Every entry in this file is a machine-learned estimate of what the listed functional would return, not a calculated or measured result. Some random noise has been added.

For the Bi(0001)/Al2O3(0001) (corundum structure) boundary decorated with Cl at a coverage of 2.14 ML (remark: not checked against measurements), ML-estimated r2SCAN gives the relaxed work of adhesion as 0.5 J/m2.
Turning to the Pt_Ge substitutional defect with substitutional Cd as its nearest neighbour in germanium, the ML-estimated HSE06 pair stabilization energy (energy saved by combining two neutral defects into a neutral complex) amounts to 0.3 eV.
For the Nb interstitial at the junction of Ni2Ge (Co2Si type) and Ge(110) (remark: an idealized interface), ML-estimated r2SCAN gives the best-site segregation energy (interface minus semiconductor interior) as about -3.2 eV.
Question: For one H atom in place of a host As atom and an interstitial Li atom side by side in AlAs (F-43m), what is the neutral binding energy (referenced to the two isolated neutral defects, positive if pairing is favoured) in ML-estimated HSE06? Answer: 1.05 eV.
The pair stabilization energy (energy saved by combining two neutral defects into a neutral complex) for the first-neighbour pair formed by a single Mo interstitial and substitutional Br on the Se site in bulk 2H-WSe2, according to ML-estimated HSE06, is 0.73 eV.
Note on the Cl-on-O substitution as a nearest neighbour of a single Ta interstitial in ZrSiO4 (remark: all defects neutral): pair binding energy with ML-estimated HSE06 is -0.8 eV.
Modelling substitutional Sb at the plane of contact between Mg (hcp) and Si(111) (remark: an idealized interface) with ML-estimated r2SCAN, one finds that the segregation energy (minimum dopant energy over interface sites minus its energy within the semiconductor) is -0.9 eV.
According to ML-estimated r2SCAN, the segregation energy (minimum dopant energy over interface sites minus its energy within the semiconductor) for one Pd atom in an interstitial position where Li meets SiGe(001) (remark: an idealized interface) equals about -1.5 eV.
With the ML-estimated HSE06 functional, the binding energy (energy released when two neutral defects form a neutral pair) for Ti on the Ge sublattice in the first coordination shell of Cu at an interstitial site in Ge (Fd-3m) works out to 1.15 eV.
Based on ML-estimated r2SCAN+rVV10, the relaxed film-substrate work of separation for Sn(100) deposited over an amount of Al equivalent to 0.25 ML on Mo2B(101) (CuAl2 structure) (remark: this method has passed no lab check, and failed one on pairs that react) is estimated at 2.3 J/m².
